Estimates, from a fitted model

Columns: ML-estimated band gap [electron volts]; ML-estimated enthalpy of formation [eV/atom]; ML-estimated Young's modulus [gigapascals]; ML-estimated θ_D [K]
Cs0.98Rb0.02Tl0.84Cl3 is 2.54 -1.5 19.0 133
ScNb(PbS3)2 is 1.16 -1.1 62 230
NaIn5S7.6Se0.4 is 2.24 -0.8 57 245
La4N2S2.7O0.3 is 2.19 -2.3 88 270
Bi1.99Sb0.01Te3 is 0.17 -0.16 47.2 162
BaSi7P10 is 1.32 -0.40 91 421
BaAl2(As2O7)2 is 4.78 -2.2 116 446
CaZrO0.15S2.85 is 2.19 -2.1 94 354
Co0.3Mn0.7TeO4 is 2.27 -1.5 144 427
Cs2LiIn3Se6 is 2.49 -1.1 27.3 160
Rb2TiGa4O9 is 3.92 -2.4 114 408
RbAlBr3 is 4.18 -1.6 14.1 123
HgBr0.58Cl0.42 is 2.89 -0.59 20.3 111
InAgGeS4 is 2.58 -0.54 44.3 221
WSe1.25Te0.75 is 1.28 -0.42 75 195
Tl2Hg3Ge2S8 (C2) is 2.40 -0.38 33.7 159
Cs3Ce7Ag3Sn2S19 is 1.73 -1.7 53 218
Sr6Mg3Cu10S6O9 is 2.36 -1.8 114 340
LiCu3FeTe4 is 0.49 -0.28 42.6 192
Ni0.3Co0.7O (P63mc) is 3.00 -1.3 166 488
Cd0.971Cr0.029O is 2.46 -1.4 124 341
Li0.96Ag0.04InS2 is 3.33 -1.1 46.1 281
EuSb2P2O11 is 3.15 -2.4 118 407
Mo0.49Si0.51S2 (P63/mmc) is 1.79 -0.8 70 319